At the ML-r²SCAN level, RbTlAtIO6 [R3m] shows an electron effective mass m* of 0.59 m₀.
According to ML-HSE, CsCrP2Se7 [C2] has a predicted VBM–CBM gap of 2.35 eV.